ML-r2SCAN+rVV10 gives La6PdP2 (space group P-62m) a formation energy with spin-orbit coupling of -1.0 eV/atom. ML-DFT-r2SCAN predicts that TiBeSi3Ir3Pt4 (space group No. 71) has a formation energy with spin-orbit coupling of -0.7 eV/atom. ML-DFT-r2SCAN gives Pt2Ca3Si2 (space group No. 57) a formation energy with spin-orbit coupling of -1.0 eV/atom. ML-DFT-r2SCAN gives Pt2MoTi5 (space group No. 139) a formation energy with spin-orbit coupling of -0.6 eV/atom. ML-DFT-r2SCAN gives La2NiAu2 (space group Cm) a formation energy with spin-orbit coupling of -0.7 eV/atom. ML-DFT-r2SCAN predicts that KSr2Zn15In3 (space group P3m1) has a formation energy with spin-orbit coupling of -0.1 eV/atom. ML-DFT-r2SCAN gives Pd2Sn3Zn20Mn9La8 (space group No. 115) a formation energy with spin-orbit coupling of -0.4 eV/atom. ML-DFT-r2SCAN gives IrCdRa2O6 (space group No. 225) a formation energy with spin-orbit coupling of -1.9 eV/atom. ML-r2SCAN+rVV10 gives Pt6Bi4Ag6La18Se11 (space group No. 156) a formation energy with spin-orbit coupling of -1.5 eV/atom. ML-DFT-r2SCAN predicts that Sn6PdSc2 (space group No. 164) has a formation energy with spin-orbit coupling of -0.3 eV/atom. ML-DFT-r2SCAN predicts that CuPt2B (space group No. 166) has a formation energy with spin-orbit coupling of -0.2 eV/atom. ML-DFT-r2SCAN predicts that GaPtTi2 (space group No. 123) has a formation energy with spin-orbit coupling of -0.8 eV/atom. ML-r2SCAN+rVV10 gives Ga2TeS2 (space group No. 71) a formation energy with spin-orbit coupling of -0.6 eV/atom. ML-DFT-r2SCAN predicts that Rb5TlCO3Se3 (space group No. 2) has a formation energy with spin-orbit coupling of -1.4 eV/atom. ML-r2SCAN+rVV10 gives NpOI (space group P4/nmm) a formation energy with spin-orbit coupling of -2.7 eV/atom. ML-DFT-r2SCAN gives Ir4CuTa3Y8O32 (space group No. 187) a formation energy with spin-orbit coupling of -2.6 eV/atom. ML-DFT-r2SCAN predicts that Na2KCd2F7 (space group I4/mmm) has a formation energy with spin-orbit coupling of -2.7 eV/atom. ML-DFT-r2SCAN predicts that Cr2TlCs3O8 (space group No. 164) has a formation energy with spin-orbit coupling of -2.0 eV/atom. ML-DFT-r2SCAN gives SnCuIrRh (space group No. 216) a formation energy with spin-orbit coupling of -0.2 eV/atom. ML-DFT-r2SCAN gives Zr3Ti7Al7Pd37Pt14 (space group Pbam) a formation energy with spin-orbit coupling of -0.8 eV/atom. ML-r2SCAN+rVV10 gives ScTeO2 (space group No. 123) a formation energy with spin-orbit coupling of -2.4 eV/atom. ML-r2SCAN+rVV10 predicts that Rb2GeTe3 (space group Pnma) has a formation energy with spin-orbit coupling of -0.8 eV/atom. ML-DFT-r2SCAN predicts that Pt5NbAs (space group No. 123) has a formation energy with spin-orbit coupling of -0.4 eV/atom. ML-DFT-r2SCAN predicts that Cu2Ni9In (space group No. 123) has a formation energy with spin-orbit coupling of 0.0 eV/atom.